CsPb2F2.99Br2.01 has an ML-estimated band-gap energy of approximately 3.71 eV. SiP0.8As0.2 has an ML-estimated band-gap energy of approximately 2.30 eV.